Surrogate-model predictions

At the ML-predicted r2SCAN+rVV10 level, ScTe(10-11) covered by YMg(100) shows a work of separation of 1.6 J/m².

At the ML-predicted r2SCAN+rVV10 level, I41/amd Mo2N(001) on F-43m GaSb(100) (remark: this method failed a lab check: work of separation) shows a work of separation of 2.2 J/m².

At the ML-predicted r2SCAN+rVV10 level, FeNi3(111) covered by MnGa(001) shows a work of separation of 4.3 J/m².

At the ML-predicted r2SCAN+rVV10 level, Ti2O(10-10) covered by LiPd(0001) shows a work of separation of 4.3 J/m².

According to ML-predicted r2SCAN+rVV10, SnSe(010) (Cmcm) covered by CoSn(10-10) (remark: this method failed a lab check: work of separation) has a work of separation of 1.1 J/m².

At the ML-predicted r2SCAN+rVV10 level, YSi(001) covered by Pb(111) shows a work of separation of 1.3 J/m².

According to ML-predicted r2SCAN+rVV10, GaGeTe(0001) covered by RuGe(100) has a work of separation of 0.8 J/m².

According to ML-predicted r2SCAN+rVV10, the TiN(001)/Sc-terminated aluminium diboride-type ScB2(11−21) interface (remark: this method has passed no lab check, and failed one on pairs that react) has a work of separation of 1.4 J/m².